AlF3(01-12) [R-3c] on LiO(10-12) [P6_3/mmc]; ML-r2SCAN+rVV10 with HSE06 band edges; valence-band offset (film minus the substrate) -4.29 eV
junction between InAsP (P fraction 0.5625) and ZnTe on a (001) GaSb substrate; ML-HSE06+SOC (remark: this method failed a lab check); conduction-band offset (second layer minus the first layer) 1.30 eV
Ga4Sr3Ba2 in P2_1/c, #14; ML-r2SCAN meta-GGA; predicted band-gap energy 0.00 eV
monolayer h-BN on RhTe2; ML-r2SCAN+rVV10 with HSE06 band edges (remark: this method failed a lab check); n-type SBH 3.83 eV
SrDy2S4 in Pnma; ML-r2SCAN+rVV10; hole mass 0.93 mₑ
amorphous hafnium zirconium aluminum lanthanum oxide (Hf0.67Zr0.14Al0.13La0.06O1.905); ML-r2SCAN+rVV10 (remark: a learned potential made the glass); ΔE_form -3.68 eV per atom
amorphous Fe-Co-B (13 at.% Co and 5 at.% B, balance Fe); ML-r2SCAN meta-GGA (remark: a learned potential made the glass; the modulus is about 15% above a fully relaxed glass's); Young modulus 152 GPa
YNi/β-Ga2O3(-201) interface; ML-r2SCAN with HSE06 band edges (remark: this method failed a lab check); n-type SBH -0.28 eV